Surrogate-model predictions

We ran surrogate r2SCAN+rVV10 on a cubic Ca(110)/cubic Au(100) stack and found that its separation work is 2.61 J/m2. When a cubic Pt(111)/tetragonal NbPd₃(112) stack is calculated with surrogate r2SCAN+rVV10, the separation work is 4.88 J/m2. We ran surrogate r2SCAN+rVV10 on P4/mmm CoPt(001) on P-62m TaN(10-11) and found that its separation work is 3.9 J/m2. When a tetragonal CuInTe₂(110)/hexagonal BaNiO₃(101̄0) stack is calculated with surrogate r2SCAN+rVV10, the separation work is 0.42 J/m2. We ran surrogate r2SCAN+rVV10 on P4/nmm ZrSiS(001) on P21/c Ca3WO6(001) (remark: this method failed a lab check: work of separation) and found that its separation work is 0.83 J/m2. We ran surrogate r2SCAN+rVV10 on an orthorhombic Ni₃B(010)/cubic FeCo(110) stack and found that its separation work is 4.41 J/m2. When P63/mmc Zr(10-10) on Pm-3m LaSn3(100) is calculated with surrogate r2SCAN+rVV10, the separation work is 2.86 J/m2. We ran surrogate r2SCAN+rVV10 on an orthorhombic AgCuS(001)/tetragonal LaOF(101) stack and found that its separation work is 0.78 J/m2.